These calculated values have been blurred a little, so none is exact.

The short answer is that the approximate DFT-HSE06 energy barrier for three-dimensional migration for migration of the Al_{Si}–V_{Si} pair in diamond-cubic Si (q = -1) (remark: In r2SCAN, at the lowest form, the triplet lies only +0.06 eV from the closed shell before it relaxes, and it has a path only in the smaller cell) is about 1.96 eV.
For the energy barrier for three-dimensional migration for diffusion of interstitial silicon in zinc blende ZnSe (q = 0), the approximate DFT-HSE06 value is about 0.10 eV.
In this work, the migration barrier along [0 1 0] for diffusion of interstitial platinum in β-Ga2O3 (q = +2) at the approximate DFT-r2SCAN level is 1.5 eV.
For diffusion of interstitial ruthenium in zinc blende GaAs (q = +2) (remark: At the highest saddle the closed shell isn't the lowest electronic state; If the spin changes on the way, to 2 unpaired electrons, the barrier in r2SCAN in the smaller cell could be as low as 1.29 eV; If the spin changes on the way, to 4 unpaired electrons, the barrier in r2SCAN in the smaller cell could be as low as 1.36 eV), the energy barrier for three-dimensional migration expected from approximate DFT-r2SCAN is 1.71 eV.
The approximate DFT-r2SCAN data give the energy barrier for three-dimensional migration for Mo migration by the interstitial mechanism in GaP (F-43m, zinc-blende, charge 0) (remark: If the spin changes on the way, to 4 unpaired electrons, the barrier in r2SCAN could be as low as 1.72 eV; If the spin changes on the way, to 4 unpaired electrons, the barrier in HSE06 could be as low as 1.74 eV; If the spin changes on the way, to 2 unpaired electrons, the barrier in r2SCAN in the smaller cell could be as low as 2.10 eV) as about 2.70 eV.
Turning to diffusion of interstitial chlorine in monoclinic ZrO2 (q = -1) (remark: The r2SCAN search in 240 sites also met a path whose top is at only about 1.1 eV), the approximate DFT-r2SCAN migration barrier in the (1 0 0) plane amounts to about 2.71 eV.
With exchange and correlation described by approximate DFT-HSE06, the migration barrier along [0 0 1] for diffusion of interstitial nickel in polar orthorhombic HfO2 (q = +2, unpaired electrons: 2) is about 2.16 eV.
At the approximate DFT-HSE06 level, the energy barrier for three-dimensional migration for diffusion of interstitial antimony in cuprite Cu2O (q = +1) (remark: The lowest form's or the saddle's largest moves, in the smaller cell and then in HSE06, add up to over 0.8 Å, so HSE06's value is less sure; In HSE06, in the smaller cell, the end of a hop relaxed to below the form that HSE06's barrier counts from, so that barrier may be too low by about 0.2 eV) is about 0.5 eV.
Applied to diffusion of interstitial nitrogen in ordered crystalline InGaZnO4 (q = -1), approximate DFT-HSE06 gives the migration barrier along [0 1 0] as 1.6 eV.
With exchange and correlation described by approximate DFT-r2SCAN, the energy barrier for three-dimensional migration for diffusion of interstitial antimony in zinc blende ZnS (q = -1) (remark: In r2SCAN a form with the displaced host atom further from the guest, or the host further rearranged, lies up to 0.2 eV below the lowest compact form) is about 0.6 eV.
In the case of diffusion of interstitial cobalt in zinc blende GaAs (q = +1, unpaired electrons: 2) (remark: The search reached its limit of time before it had tried every likely hop, so a lower path is likelier than usual), the energy barrier for three-dimensional migration from approximate DFT-r2SCAN is 0.00 eV.
In the approximate DFT-HSE06 description of diffusion of interstitial cobalt in bixbyite Sc2O3 (q = +1, unpaired electrons: 2), the energy barrier for three-dimensional migration is about 1.91 eV.
If you need the migration barrier along [1 1 1] for As migration by the interstitial mechanism in Y3Al5O12 (Ia-3d, garnet, charge +3), approximate DFT-r2SCAN gives about 0.91 eV.
Within approximate DFT-r2SCAN, the migration barrier along [0 1 0] for diffusion of interstitial tungsten in β-Ga2O3 (q = +6) (remark: r2SCAN's barrier changed by +0.30 eV from the smaller supercell to the larger, so it may not be converged in the cell's size; The r2SCAN search in 90 sites also met a path whose top is at only about 1.7 eV) comes to 2.08 eV.
According to approximate DFT-r2SCAN, the energy barrier for three-dimensional migration for migration of the Zn_{Ni}–V_{Ni} pair in fcc Ni equals about 2.20 eV.
Going by approximate DFT-r2SCAN, the migration barrier in the (0 0 1) plane for diffusion of interstitial indium in rhombohedral LaAlO3 (q = +1) (remark: r2SCAN's barrier changed by -0.31 eV from the smaller supercell to the larger, so it may not be converged in the cell's size) should be about 1.25 eV.
The approximate DFT-r2SCAN energy barrier for three-dimensional migration for Ti migration by the vacancy mechanism in TaC (Fm-3m, rock-salt, on Ta's site, paired with a vacancy of Ta) (remark: The lowest form has the vacancy as far from the guest as the definition allows, so they may repel, and be kept together only by the definition) is 5.2 eV.
With exchange and correlation described by approximate DFT-r2SCAN, the energy barrier for three-dimensional migration for diffusion of interstitial manganese in zinc blende GaSb (q = +2, unpaired electrons: 5) is about 0.42 eV.
